Values estimated by a neural network (not calculations)

Crystal, Symmetry, Case, Theory, Remark, Result
monoclinic Sc2Ir2Ga3Zn, "Cm, No. 8", -, ML-DFT (r2SCAN), -, plasma frequency 4.38 eV
SmFeO3, R-3c, (10-14) surface, ML-r²SCAN+U, 4f levels left out, ionization potential 5.97 eV
"melt-quenched amorphous Te-Ge-As (22 at.% Ge and 20 at.% As, balance Te)", -, -, an ML model of a learned potential, -, density 5.23 g/cm³
largely disordered LuTi on amorphous ZrO2 with 2 O/nm² between them, -, -, ML-DFT (r2SCAN), a learned potential made the glass; this method failed a lab check, effective work function 3.44 eV